Estimates from a network trained on simulations for possibly hypothetical materials:

ML-r2SCAN+rVV10 run on NiGeP3Se10 (space group Cmmm) finished: K/μ = 2.06
ML-r²SCAN run on SnZnCu2Mg (space group P3m1, trigonal) finished: K/μ = 1.99
ML-r2SCAN+rVV10 run on ordered Hf2.25Ti0.75CrTe4.5Se1.5S2 (space group P1, triclinic) finished: K/μ = 1.63
ML-r²SCAN run on Rh8OsSc2 (space group Pbcn, orthorhombic) finished: K/μ = 2.01
ML-r2SCAN+rVV10 run on Er2GaSe (space group Cmcm) finished: K/μ = 1.58
ML-r²SCAN run on Zn4RhPd5 (space group Pm, monoclinic) finished: K/μ = 3.14
ML-r²SCAN run on In2La4Ba (space group R-3m, rhombohedral) finished: K/μ = 1.97
ML-r²SCAN run on SnNiIn5Al5 (space group Cmcm, orthorhombic) finished: K/μ = 3.50